Surrogate-model predictions

zincite (ZnO), In on Zn's site next to interstitial Zn | surrogate HSE06 | binding energy, neutral complex from neutral partners: -0.5 eV
4H-SiC, H interstitial beside Sc replacing a Si atom | surrogate HSE06 | binding energy, neutral complex from neutral partners: 3.55 eV
β-Ga2O3 (space group C2/m), first-neighbour pair formed by Ti on the Ga sublattice and Ti on the Ga sublattice | ML-estimated HSE06 (remark: shallow levels aren't counted) | (+1/0) level measured from the valence band maximum: 3.63 eV
zinc-blende InP, boron replacing an indium atom paired with substitutional phosphorus on the indium sublattice | surrogate HSE06 (remark: shallow levels aren't counted) | thermodynamic +2/+1 level above the valence band: 0.9 eV
bixbyite Sc2O3, single Te atom replacing O in the first coordination shell of the Cl-on-O substitution | ML-estimated HSE06 (remark: shallow levels aren't counted) | thermodynamic 0/-1 level above the valence band: 5.15 eV
rhombohedral LaAlO3, vacant O site paired with C at an interstitial site at nearest-neighbour distance | estimated HSE06 | binding energy of the +4 complex: 0.93 eV
CaF2 (space group Fm-3m), Nb hopping via vacancies, fluorite-type, on Ca's site, paired with a vacancy of Ca, charge -2 | ML-HSE06 | energy barrier for diffusion (excluding formation): 2.63 eV
cubic In2O3, complex of beryllium substituting for indium and a N_O substitution | estimated HSE06 (remark: shallow levels aren't counted) | ε(+3/+2) − E_V: 1.22 eV
wurtzite AlN, Sn on Al's site next to Zr on Al's site | ML-predicted HSE06 | pair binding energy at total charge -1: 1.15 eV
BN (space group F-43m), Mg_B-Cr_i complex | ML-HSE06 (remark: shallow levels aren't counted) | location of ε(+1/0) above the valence band edge: 3.3 eV
beta-Si3N4 (space group P63/m), C_Si-Fe_i pair | estimated HSE06 | neutral-state association energy: 1.79 eV
Si2N2O (space group Cmc21), C_N-Ti_Si complex | surrogate HSE06 | energy gain upon C_N(-1) + Ti_Si(-1) → C_N–Ti_Si(-2): -1.21 eV
α-quartz SiO2, hafnium in place of one silicon atom next to sulfur on the oxygen site | estimated HSE06 | binding energy for Hf_Si(-1) + S_O(0) + e⁻ → Hf_Si–S_O(-2): 1.11 eV
hafnon, HfSiO4, Nb_Hf-V_Hf pair | ML-estimated HSE06 | reaction energy gain for Nb_Hf(+1) + v_Hf(0) → Nb_Hf–v_Hf(+1): 0.28 eV
orthorhombic YF3, interstitial Pt atoms carrying total charge 0 | estimated r2SCAN | migration barrier: 1.14 eV
germanium, 1NN complex of a single Ca atom replacing Ge with substitutional As on the Ge site | estimated HSE06 | binding energy (positive if they attract) (Fermi level at the conduction band's bottom): 1.12 eV
zinc-blende SiGe, Sr in place of one Ge atom paired with interstitial N, an ordered alloy | ML-predicted HSE06 (remark: shallow levels aren't counted) | transition level above valence band (+1/0): 0.32 eV
polar orthorhombic HfO2, one C atom in place of a host Hf atom in the first coordination shell of W at a site normally held by Hf | estimated HSE06 | defect-pair binding energy for C_Hf(0) + W_Hf(+2) → C_Hf–W_Hf(+2): 1.08 eV
bulk 2H-MoS2, Ga occupying one Mo site in the first coordination shell of the Zn_Mo substitutional defect | ML-predicted HSE06 | binding energy of the complex formed via Ga_Mo(-1) + Zn_Mo(-1) → Ga_Mo–Zn_Mo(-2): 0.32 eV
alpha-Al2O3 (space group R-3c), S occupying one O site in the first coordination shell of a single Re atom replacing Al | ML-HSE06 | binding energy (attraction positive) for Re_Al(0) + S_O(0) → Re_Al–S_O(0): 0.65 eV
rutile SnO2, one W atom in place of a host Sn atom paired with the Si_O substitutional defect at nearest-neighbour distance | ML-estimated HSE06 | binding energy (positive if they attract) (Si_O(+2) + W_Sn(+2) → Si_O–W_Sn(+4)): -0.6 eV
diamond cubic Si (space group Fd-3m), substitutional vanadium impurity neighboring a Co interstitial defect | ML-predicted HSE06 | binding energy (positive if they attract) (Fermi level at the conduction band's bottom): 0.92 eV
wurtzite GaN, complex of Mo in place of one Ga atom and the N vacancy | ML-estimated HSE06 | pair binding energy (Mo_Ga(0) + v_N(-1) → Mo_Ga–v_N(-1)): 2.18 eV
GaSb (space group F-43m), Au(i) [-1], zinc-blende | ML-estimated r2SCAN | activation energy for migration: 0.71 eV
zinc-blende ZnSe, nearest-neighbor pair of the Zn vacancy and a Cu_Zn substitution | estimated HSE06 (remark: shallow levels aren't counted) | ε(-1/-2) − E_V: 0.89 eV
InGaZnO4 (space group P2/m), Sr_Ga-F_i pair, an ordered alloy | surrogate HSE06 (remark: shallow levels aren't counted) | +2/+1 level relative to the VBM: 0.03 eV
cubic GaAs, Nb-on-Ga substitution and substitutional Fe on the Ga site on neighbouring sites | ML-HSE06 (remark: shallow levels aren't counted) | energy of the +1/0 transition below the conduction band bottom: 0.73 eV
cuprite Cu2O, diffusing Fe interstitials with charge 0 | ML-predicted r2SCAN | rate-limiting migration barrier: 0.49 eV
cubic BAs (space group F-43m), P in place of one B atom next to a Cu interstitial | ML-estimated HSE06 (remark: shallow levels aren't counted) | +2/+1 level below the conduction band minimum: 1.52 eV
ZnTe, +2 state of the C interstitial, zinc-blende | ML-estimated r2SCAN | migration barrier: 0.7 eV
wurtzite BeO, complex of Na occupying one Be site and a single Sb atom replacing Be at nearest-neighbour separation | surrogate HSE06 | binding energy with the Fermi level at the valence band's top: 0.2 eV
Hf0.5Zr0.5O2 in hafnia's polar orthorhombic form, with Hf and Zr in alternate (001) planes, nearest-neighbour pair of interstitial Li and substitutional Ta on the Hf site | ML-predicted HSE06 | binding energy for Ta_Hf(+1) + Li_i(+1) → Ta_Hf–Li_i(+2): -0.02 eV